Estimates, from a fitted model

# ML-estimated band gap [eV]; ML-estimated modulus of rigidity [GPa]
Cd3 Na2 Se4 = 2.13 14.2
Cd2 Hg1 Mg1 Se4 = 1.59 15.4
ordered Cd0.5Zn0.5O = 2.72 36.9
Al0.8Y0.2N = 4.48 88
Cs1 Ge1 La1 Se4 = 2.54 11.1
KTaS0.09O2.91 = 3.34 115
Y1.8La0.2O3 = 5.74 64
Na2Sn0.2Ge0.8S3 = 2.96 11.1
Ge1 Mo1 Se4 = 1.01 23.4
Cl1 Se1 Sm1 = 2.36 25.9
Sc3Pb3NO10 = 3.08 36.4
Tb0.01Ho0.99HSe = 2.12 59
As1 Ge1 K3 Se7 [P-1] = 1.80 9.0
Mn0.9Ge0.1Se2 = 1.43 25.8
Bi1 S3 Si1 = 1.33 17.4
K0.6Tl0.4GaSe2 = 2.05 13.0
Ga1.6Cu0.72S2.28 = 2.36 33.8
Cs2Sn0.91In0.18I5.82 = 1.17 5.1
K2 Mn1 O3 = 1.58 25.0
Hf3FeSb3SeBr10 = 1.28 10.6
Cu2 Ge1 In2 S6 [Cc] = 1.81 24.6
Dy2 H2 O10 Ti3 = 3.52 67
Mn1 Mo1 O6 Pb2 = 1.67 43.7
As4 Cl11 N3 = 3.76 5.3
Ag1 Ca2 I7 Rb2 = 4.04 6.7
Dy3In0.5Ga0.5S6 [Cmc2_1] = 2.66 31.5
BaS0.9O0.1 = 3.49 25.2
Ga4 O7 = 4.69 79
Bi3 Br2 K1 O4 = 2.86 19.7
Sr2AlSb0.95Bi0.05O6 = 4.00 105
Zn4As2Br3 = 2.25 16.9
Cs1 S8 Y5 = 2.29 27.3